Machine-learning estimates, not calculations

crystal, theory, work of separation [J/m^2]
hexagonal AuSn (0001)/cubic YMg (100) interface, ML-estimated r2SCAN+rVV10, 3.52